Estimates, from a fitted model

Columns: ML-estimated lattice constant c [nm]; ML-estimated highest optical phonon frequency [cm⁻¹]; ML-estimated thermal conductivity [W/(cm K)]; ML-estimated Debye temperature [K]
BaAlSiF [P4/nmm]: 0.94, 410, 0.0313, 339
rubidium chromium bromide (RbCrBr<sub>3</sub>) [P6<sub>3</sub>mc]: 0.81, 254, 0.0067, 140
NiSn<sub>6</sub>H<sub>18</sub>N<sub>18</sub>Cl<sub>2</sub>O<sub>4</sub> [P3]: 0.80, 3119, 0.0213, 319
Sm-Cu-Ir compound SmCuIr [P-62m]: 0.64, 220, 0.133, 230
Bi<sub>2</sub>Te<sub>2.9</sub>S<sub>0.1</sub> [R-3m]: 3.97, 154, 0.0118, 160
thallium telluride (TlTe<sub>3</sub>) [R3m]: 0.96, 146, 0.0345, 127
CrFeH<sub>12</sub>O<sub>6</sub>F<sub>6</sub> [R-3]: 1.19, 2652, 0.0191, 381
ZnSbSe3 [R-3]: 1.67, 257, 0.0097, 183